Surrogate-model predictions

1. tetragonal NbPd3(112)/orthorhombic Na2PtO2(011): ML-estimated r2SCAN+rVV10 (remark: this method failed a lab check: work of separation) work of separation 0.96 J/m²
2. hexagonal PtSb(10-10)/orthorhombic KCuO2(110): ML-estimated r2SCAN+rVV10 (remark: this method failed a lab check: work of separation) work of separation 0.48 J/m²
3. P6/mmm TaB2(10-12) on P-4m2 InGaSb2(112) [zincblende (110)]: ML-estimated r2SCAN+rVV10 (remark: this method failed a lab check: work of separation) work of separation 2.11 J/m²
4. Pm-3m TmIn3(100) on C2/m Zn2V2O7(021): ML-estimated r2SCAN+rVV10 (remark: this method failed a lab check: work of separation) work of separation 1.91 J/m²
5. P6/mmm FeSn(20-21) on I-42d ZnCN2(110): ML-estimated r2SCAN+rVV10 (remark: this method failed a lab check: work of separation) work of separation 0.5 J/m²
6. tetragonal Mn2Au(001)/tetragonal PrOI(001): ML-estimated r2SCAN+rVV10 (remark: this method failed a lab check: work of separation) work of separation 0.35 J/m²
7. orthorhombic IrGe(011)/hexagonal BaNiO3(10-10): ML-estimated r2SCAN+rVV10 (remark: this method failed a lab check: work of separation) work of separation 1.3 J/m²
8. tetragonal Sn(101)/monoclinic Al2O3(100): ML-estimated r2SCAN+rVV10 (remark: this method failed a lab check: work of separation) work of separation 0.32 J/m²